compound, method, electron Schottky barrier [eV]
Ag(111) on SiC(110) (zinc blende structure), ML-r2SCAN+rVV10 with HSE06 band edges, 0.56
LiTaO3(11−20)–Mo(110) interface, ML-r2SCAN+rVV10 with HSE06 band edges, 1.18
LaScO3(001)–La(001) interface, ML-r2SCAN+rVV10 with HSE06 band edges, 1.30
Al-terminated LiAlO2(101)–Tl(0001) interface, ML-r2SCAN+rVV10 with HSE06 band edges, 2.82
Na2O(110)–Rh(111) interface, ML-r2SCAN+rVV10 with HSE06 band edges, 1.14
Y2Si2O7(110)–Au(001) interface, ML-r2SCAN+rVV10 with HSE06 band edges, 3.23
AgMg(110) on CaZrO3(001) (orthorhombic perovskite structure), ML-r2SCAN+rVV10 with HSE06 band edges, 1.31
Pd(111) on Ca-ended CaSnO3(010) (orthorhombic perovskite structure), ML-r2SCAN+rVV10 with HSE06 band edges, 1.22
Li2O(111)–Cd(0001) interface, ML-r2SCAN+rVV10 with HSE06 band edges, 4.73
Co(0001) on NaTaO3(010) (orthorhombic perovskite structure), ML-r2SCAN+rVV10 with HSE06 band edges, 0.40
Li2SiO3(100)–Cu3Au(111) interface, ML-r2SCAN+rVV10 with HSE06 band edges, 3.72
α-cristobalite-structured SiO2(001)–CuZn(110) interface, ML-r2SCAN+rVV10 with HSE06 band edges, 3.36
MgF2(100)–CuAu(101) interface, ML-r2SCAN+rVV10 with HSE06 band edges, 2.98
Rh(111) on LaGaO3(120) (orthorhombic perovskite structure), ML-r2SCAN+rVV10 with HSE06 band edges, 2.77
CaWO4(001)–Pb(111) interface, ML-r2SCAN+rVV10 with HSE06 band edges, 0.99
Cd(0001) on NaTaO3(001) (orthorhombic perovskite structure), ML-r2SCAN+rVV10 with HSE06 band edges, 0.11
Pb(001) on TeO2(101) (paratellurite structure), ML-r2SCAN+rVV10 with HSE06 band edges, 1.37
Fe(110) on In2O3(0001) (corundum structure), ML-r2SCAN+rVV10 with HSE06 band edges, -0.62
MgAl2O4(001)–Ta(110) interface, ML-r2SCAN+rVV10 with HSE06 band edges, 2.70
CuAlO2(01−12)–Cu(001) interface, ML-r2SCAN+rVV10 with HSE06 band edges, 1.65
Rh(001) on MgAl2O4(001) (spinel structure), ML-r2SCAN+rVV10 with HSE06 band edges, 3.58
Cd(0001) on Si3N4(0001) (α-silicon nitride structure), ML-r2SCAN+rVV10 with HSE06 band edges, 3.86
Hf-terminated SrHfO3(010)–Cu(111) interface, ML-r2SCAN+rVV10 with HSE06 band edges, 2.58
TeO2(101)–Ir(111) interface, ML-r2SCAN+rVV10 with HSE06 band edges, 2.00
NaCl(110)–Zr(0001) interface, ML-r2SCAN+rVV10 with HSE06 band edges, 1.42
Tl(0001) on TeO2(101) (paratellurite structure), ML-r2SCAN+rVV10 with HSE06 band edges, 1.29
BaO-terminated BaSnO3(001)–Ba(110) interface, ML-r2SCAN+rVV10 with HSE06 band edges, -0.74
corundum-structured In2O3(01−12)–Cu3Au(111) interface, ML-r2SCAN+rVV10 with HSE06 band edges, 0.06
MgAl2O4(001)–Cu(001) interface, ML-r2SCAN+rVV10 with HSE06 band edges, 3.08
Li2SiO3(100)–Sn(100) interface, ML-r2SCAN+rVV10 with HSE06 band edges, 3.72
BaO-terminated BaSnO3(001)–In(101) interface, ML-r2SCAN+rVV10 with HSE06 band edges, -0.46
CaWO4(001)–Ca(111) interface, ML-r2SCAN+rVV10 with HSE06 band edges, 0.69